{"compound": "HfS2 monolayer supported on Fe(110)", "method": "ML-r2SCAN+rVV10 with HSE06 band edges", "remark": "this method failed a lab check", "n-type SBH [eV]": 0.3}
{"compound": "monolayer WSe2 on AuIn2(111)", "method": "ML-r2SCAN+rVV10", "work of separation without relaxation [J m⁻²]": 0.4}
{"compound": "hexagonal Cu5IrLa3(11-26) surface", "space_group": "P-6m2", "method": "ML-DFT-r2SCAN", "surface energy per unit area [J m⁻²]": 1.0}
{"compound": "Ba2BeAs2", "space_group": "Cmc21", "method": "ML-r2SCAN and r2SCAN+rVV10", "clamped-ion dielectric permittivity ε(∞)": 9}